Approximate values from a learned model for possibly hypothetical materials (not first-principles results)

When TaSc4SbPSe4 in #218 is calculated with ML-DFT-r2SCAN, the unscreened plasma frequency is 2.4 eV. When melt-quenched amorphous Ga–Ge–Se (22 at.% Ga, 36 at.% Ge and 42 at.% Se) is calculated with ML-DFT-r2SCAN (remark: a learned potential made the glass), the low-frequency dielectric constant is 17. We ran an ML model of a dielectric-dependent hybrid + SOC on the junction between β-Al1.5In0.5O3 and β-AlIn0.25Ga0.75O3, pseudomorphic on β-Al1.5In0.5O3(010) (remark: this method failed a lab check) and found that its valence band step from β-AlIn0.25Ga0.75O3 to β-Al1.5In0.5O3 is -0.2 eV. When the (01-15) face of silver aluminium oxide (AgAlO2) in #166 (from the bulk band edges) is calculated with ML-DFT-HSE06, the E_vac − E_VBM is 5.4 eV. We ran ML-HSE06 + SOC on the junction between Hg0.6875Cd0.3125Se and AlSb, pseudomorphic on GaSb(001) (remark: this method failed a lab check) and found that its conduction band step from Hg0.6875Cd0.3125Se to AlSb is 1.7 eV. We ran ML-DFT-r2SCAN on Hf5Y6N9 in #160 and found that its shear modulus μ is 127 GPa. When Al3Cu2RbO6 in #166 is calculated with ML-DFT-r2SCAN, the hole effective mass is 3.1 m_e. We ran ML-DFT-r2SCAN on SnNi6Cr in #187 and found that its intrinsic resistivity at 300 K is 45 μΩ·cm. We ran ML-r2SCAN with HSE06 band edges on Gd deposited on GaN(0001) (remark: this method failed a lab check; 4f levels left out) and found that its n-SBH is 0.9 eV. When amorphous Pb73Sr23Hf4 oxide is calculated with ML-r2SCAN+rVV10 (remark: a learned potential made the glass), the formation energy is -1.7 eV per atom. We ran ML-HSE06 + SOC on the junction between In0.9375Ga0.0625As and In0.25Al0.25Ga0.5As0.3125Sb0.6875, pseudomorphic on In0.5Al0.5As(001) (remark: this method failed a lab check) and found that its conduction band step from In0.9375Ga0.0625As to In0.25Al0.25Ga0.5As0.3125Sb0.6875 is 0.9 eV. We ran ML-r2SCAN+rVV10 on bilayer NbTe3 (remark: this method failed a lab check) and found that its separation work is 0.41 J/m2. We ran ML-r2SCAN+rVV10 on a bcc Li(110)/rock-salt KF(100) stack (remark: this method failed a lab check) and found that its interface separation energy is 0.3 J/m2. We ran ML-HSE06 + SOC on the junction between InAs and In0.125Al0.625Ga0.25As0.125P0.875, pseudomorphic on GaSb(001) (remark: this method failed a lab check) and found that its valence band step from In0.125Al0.625Ga0.25As0.125P0.875 to InAs is 0.2 eV. We ran ML-r2SCAN+rVV10 on TiN(001)/PbO(001) (remark: this method failed a lab check) and found that its work of interfacial separation per unit area is 0.4 J/m2. When the point defect Mg_Zn in Zn7MgSe8 in #5 is calculated with ML-r2SCAN with HSE06 band edges (remark: further charges may be stable), the E(0/−) - E_VBM is 3.0 eV. When Bi2FeZr6 in #189 is calculated with ML-DFT-PBEsol, the shear modulus μ is 55 GPa. When bcc V(111) on a trigonal BeF2(10-11) substrate is calculated with ML-r2SCAN+rVV10 with HSE06 band edges (remark: this method failed a lab check), the n-SBH is 3.0 eV. When Bi7LuY8O24 in #3 is calculated with ML-DFT-r2SCAN, the electronic contribution to the dielectric constant is 4.6. We ran ML-DFT-r2SCAN on ScSF in P21/c and found that its ε(0) is 15. We ran ML-DFT-HSE06 on CrCa8Ge7O24 in #2 and found that its estimated energy band gap is 2.5 eV. We ran ML-DFT-r2SCAN on Mg and W on each other's sites in RaHfMg4TcW2O15 in Pc (charge: 0) and found that its close anti-site pair energy is 2.0 eV. When the junction between In0.125Al0.4375Ga0.4375N and Al0.125Ga0.875N, pseudomorphic on In0.125Ga0.875N(0001) is calculated with ML-HSE06 + SOC (remark: this method failed a lab check), the conduction band step from In0.125Al0.4375Ga0.4375N to Al0.125Ga0.875N is 0.0 eV. We ran ML-DFT-r2SCAN on Zr2Si on AlGaAs2(110) and found that its areal energy density of the interface is 0.6 J/m2.